Predictions of a model fitted to DFT (not calculations):

Calculations on Ag2La2Ca in P4/mbm, tetragonal with ML-r2SCAN meta-GGA yield a maximum ρλ over the transport axes of 21.9 ×10⁻¹⁶ Ω m².